amorphous Ga$_{19}$Ge$_{22}$Sb$_{6}$Se$_{53}$ (at.%) was studied in ML-r²SCAN+D3 (remark: a learned potential made the glass), where its formation energy equals -0.34 eV atom⁻¹. The Al–Ge exchange defect in Li$_{4}$Al$_{3}$Ge$_{3}$S$_{12}$I (P-43n) (charge: 0) was studied in ML-r²SCAN, where its antisite pair formation energy (nearby sites) equals 0.55 eV. LiLaTeS (C222) was studied in ML-r²SCAN+rVV10, where its conduction-band effective mass equals 0.57 m_0. amorphous (Ta$_{2}$O$_{5}$)$_{0.319}$(HfO$_{2}$)$_{0.551}$(La$_{2}$O$_{3}$)$_{0.13}$ was studied in ML-r²SCAN+rVV10 (remark: a learned potential made the glass), where its formation energy equals -3.44 eV atom⁻¹.